Machine-learning estimates for real and hypothetical materials (not calculations).

Ca<sub>5</sub>Si<sub>3</sub> on GaN(10-10)
functional: ML-DFT (r2SCAN)
areal energy density of the interface: 0.60 J/m2

WB on Ga<sub>2</sub>AsSb(001)
functional: ML-DFT (r2SCAN)
areal energy density of the interface: 1.79 J/m2

V<sub>3</sub>Pd on GaAs(001)
functional: ML-DFT (r2SCAN)
areal energy density of the interface: 0.61 J/m2

RuAl on 4H-SiC(0001)
functional: ML-DFT (r2SCAN)
areal energy density of the interface: 1.95 J/m2